ML estimates for real and hypothetical materials (not first-principles results)

Compound	Space group	Method	mh* [mₑ]
gadolinium bismuth titanium oxide Gd2Bi2Ti3O12	Pc, no. 7	ML-r2SCAN+U	4.5
CaGeSe2	P4/mmm	ML-r2SCAN+rVV10	0.120
ordered Hg0.4Cd0.6Se	Imm2, no. 44	ML-r2SCAN+rVV10	0.69
Br2ClF2ILa2	C2/c, no. 15	ML-r2SCAN+rVV10	1.96
GaRuF6	R-3	ML-r2SCAN+U	18.6
C5H4BrNO3	Pna21, no. 33	ML-r2SCAN+rVV10	6.3
C6H15BrN4O2	P1	ML-r2SCAN+rVV10	10.0
YRhB2O6	Immm	ML-r²SCAN	2.63
cobalt scandium tantalum nitride Co2ScTaN4	Pmn21, no. 31	ML-r²SCAN	3.4
Te12H14Cl4N4O2Pt	Pmna	ML-r2SCAN+rVV10	1.37
ordered Cs0.5KRb0.5NaH6Rh	I4/mmm, no. 139	ML-r²SCAN	24.7
sodium chromium fluoride NaCrF6	Pnma, no. 62	ML-r2SCAN+U	16.2